At the ML-r2SCAN+U level, orthorhombic ZnCoRhO4 [Imma] shows a phonon free energy at 50 K of 75 meV atom⁻¹.
According to ML-r2SCAN + spin-orbit coupling, triclinic ZnInGaTe2S2 [P1] has a valence-band spin splitting of 14.0 meV.
At the ML-r2SCAN+U and HSE06 level, tetragonal ZnNiF4 [I41md] shows a largest squared thickness coupling factor of 0.0 %.
At the ML-DFT-r2SCAN level, tetragonal Sr6La3MgZn12In [P4/m] shows a Drude plasma energy (maximum over directions) of 3.4 eV.